Predictions of a model fitted to DFT for possibly hypothetical materials (not first-principles results).

Compound, Space group, Case, Theory, Remark, Result
"La₂Ni₃/Si (100) Schottky contact, with Sn segregation", -, -, ML-r²SCAN with HSE06 band edges, this method failed a lab check, electron barrier 0.34 eV
"YGa₂/Si (100) Schottky contact, with Bi segregation", -, -, ML-r²SCAN with HSE06 band edges, this method failed a lab check, electron barrier 0.21 eV
amorphous scandium silicon oxide (Si/(Sc+Si) = 0.44), -, -, ML-r²SCAN with HSE06's shift, a learned potential made the glass; this method failed a lab check, estimated Tauc gap 5.90 eV
BaIn₂O₄, Pnma, (0 0 1)-oriented surface, ML-r²SCAN+rVV10, -, ionization potential 5.07 eV
CaW5B18, P3m1, -, ML-r²SCAN, -, plasma frequency 2.54 eV
Li3NbS4, P-43m, Nb on Li's site, ML-r²SCAN with HSE06 band edges, further charges may be stable, transition level above valence band (+1/0) 2.04 eV
single-layer TiS₃ in contact with Pt (110), -, -, ML-r²SCAN+rVV10 with HSE06 band edges, this method failed a lab check, electron barrier 0.23 eV
BaNi(TeO3)2, Pa-3, (100) surface, ML-r²SCAN, -, ionization potential 5.28 eV
Pb (001) on a NbC (001) substrate, -, -, ML-r²SCAN+rVV10, this method failed a lab check, work of separation 0.94 J/m²
"amorphous hafnium silicon tantalum aluminum oxide (Si/(Hf+Si+Ta+Al) = 0.35, Ta/(Hf+Si+Ta+Al) = 0.16, Al/(Hf+Si+Ta+Al) = 0.1)", -, -, ML-r²SCAN+rVV10, a learned potential made the glass, density 5.92 g/cm³
BaSrTeSe, R3m, -, ML-r²SCAN+rVV10, -, shear modulus 23.3 GPa
Li3HTe, Pm-3m, temperature: 300, ML-r²SCAN, -, mean lattice thermal conductivity with one isotope of each element at 300 K by the Boltzmann equation in r2SCAN 2.53 W/(m K)
Ba₂Ge, Cmcm, -, ML-r²SCAN, -, energy of formation -0.57 eV per atom
TaVS₅, P2₁/c, -, ML-r²SCAN, -, electronic permittivity 11.5
In₂CS, I4̄2d, "point defect As_S, defect formation energy minimized over growth conditions", ML-r²SCAN with HSE06 band edges, further charges may be stable, formation energy with Fermi level in mid gap 1.17 eV
RbOs(BO₃)₂, R3̄, -, ML-r²SCAN, -, mean lattice thermal conductivity with one isotope of each element at 300 K by the Boltzmann equation in r2SCAN 5.3 W/(m K)